Task: estimate the ML-r²SCAN on a learned potential's paths result for C hopping between interstitial positions in Rb2MoPtC (C2/m, #12) (path: the easiest).
Answer: migration energy 0.97 eV

Task: estimate the ML-r²SCAN+U result for NiLuF6 (P-1) (remark: without LO-TO splitting).
Answer: highest Γ-point phonon frequency 618 cm^-1

Q: What does ML-DFT (PBEsol) give for BaZn8SnO10 (Pca21)?
A: The bulk elastic modulus is 103 GPa.

Q: What does ML-r2SCAN meta-GGA give for amorphous K36N43H21 (at.%, 2.564 g/cc) (remark: a learned potential made the glass)?
A: The static dielectric constant is 10.7.

Task: estimate the ML-r2SCAN meta-GGA result for ZnGa2GeN4 (I-42m, #121).
Answer: ε∞ 5.59

Task: estimate the ML-r2SCAN meta-GGA result for Ba5Ca5Zn4Ge8Os4 (Cmmm).
Answer: Drude plasma energy ħΩ_p 1.92 eV

Task: estimate the ML-r²SCAN+rVV10 with HSE06 band edges result for a P21/c MoO2 (10-1) contact to P-6m2 InSe (0001) (remark: this method failed a lab check).
Answer: electron Schottky barrier 0.63 eV

Q: What does ML-r²SCAN+rVV10 give for the ML MoSSe (Se side down)/NbSe2 interface?
A: The work per unit area to rigidly separate the interface is 0.32 J m⁻².

Task: estimate the ML-r²SCAN+rVV10 result for Ca9Al4Cu6Sb2 (P3m1, #156).
Answer: formation energy per atom -0.43 eV atom⁻¹

Task: estimate the ML-r²SCAN+rVV10 result for a neutral Se vacancy in CdZn3Se4 (P-43m) (Se-rich).
Answer: energy of formation 3.27 eV

Q: What does ML-r²SCAN+rVV10 give for amorphous SnO2–In2O3–ZrO2 (74.2 mol% SnO2, 12.4 mol% In2O3, 13.5 mol% ZrO2) (remark: a learned potential made the glass)?
A: The density is 6.50 g/cm3.

Task: estimate the ML-DD-RSH-CAM result for O on Se's site in LiGeSe2 (C2) (remark: further charges may be stable).
Answer: trap level Et − Ev (0/−1) 2.38 eV

Task: estimate the ML-HSE06 with spin-orbit coupling where it matters, over all directions result for Al3ZnInSnP6 (P3, #143).
Answer: conduction-band effective mass 0.41 mₑ

Task: estimate the ML-HSE06+SOC result for the Zn0.5Mg0.5S0.625Se0.375–Al0.875Ga0.125P heterointerface, strained to In0.1875Al0.8125P (001) (remark: this method failed a lab check).
Answer: valence band lineup (Zn0.5Mg0.5S0.625Se0.375 measured from Al0.875Ga0.125P) -0.82 eV

Task: estimate the ML-HSE06 hybrid DFT result for the (100) surface of Tl6SeCl4 (P4/mnc, #128) (from the bulk band edges).
Answer: IP 4.83 eV

Task: estimate the ML-r2SCAN meta-GGA result for amorphous Fe62Zr19B19 (at.%) (remark: a learned potential made the glass).
Answer: density 7.11 g/cm3